Machine-learning estimates, not calculations

hexagonal NbSi₂(10-10)/orthorhombic Ru₄Si₃(001) interface | ML-r²SCAN+rVV10 | W_sep 4.5 J/m^2
hexagonal MnSb(10-11)/orthorhombic YGe(010) interface | ML-r²SCAN+rVV10 | W_sep 2.04 J/m^2
α-W(110)/cubic LiI(111) interface | ML-r²SCAN+rVV10 (remark: this method failed a lab check: work of separation) | W_sep 0.51 J/m^2
Fm-3m Al(111) on P63mc BeO(0001)A | ML-r²SCAN+rVV10 (remark: this method failed a lab check: work of separation) | W_sep 2 J/m^2
Os(0001) bonded to CoSi(001) | ML-r²SCAN+rVV10 (remark: this method has passed no lab check, and failed one on pairs that react) | W_sep 4.27 J/m^2
MAX-phase Zr₂InN(0001)/tetragonal LaOBr(001) interface | ML-r²SCAN+rVV10 (remark: this method failed a lab check: work of separation) | W_sep 0.56 J/m^2
hexagonal ZnS(10-10)/cubic MnO(100) interface | ML-r²SCAN+rVV10 | W_sep 0.69 J/m^2
P42/mnm IrO2(100) on Pm-3m TmAu(110) | ML-r²SCAN+rVV10 | W_sep 4.14 J/m^2
cubic YMg(100)/hexagonal AuSn(10-10) interface | ML-r²SCAN+rVV10 | W_sep 2.61 J/m^2
P63/mmc Ti2AlN(0001) on Pm-3m LaPb3(111) | ML-r²SCAN+rVV10 | W_sep 2.79 J/m^2
monoclinic PaOBr₃(10-1)/tetragonal Bi₂OS₂(001) interface | ML-r²SCAN+rVV10 | W_sep 0.25 J/m^2
monoclinic TaSb₂(001)/SiO₂(101) (I-42d) interface | ML-r²SCAN+rVV10 (remark: this method failed a lab check: work of separation) | W_sep 2.54 J/m^2
Fm-3m Ag(100) on Pm-3m MgPd(111) | ML-r²SCAN+rVV10 | W_sep 2.26 J/m^2
rock-salt PaN(111)/orthorhombic In₄Te₃(010) interface | ML-r²SCAN+rVV10 (remark: this method failed a lab check: work of separation) | W_sep 1.13 J/m^2
hexagonal MoC(10-10)/orthorhombic PtGe(001) interface | ML-r²SCAN+rVV10 | W_sep 2.7 J/m^2
Cmcm Pd3Te2(010) on Pm-3m CuAu3(110) | ML-r²SCAN+rVV10 | W_sep 2.19 J/m^2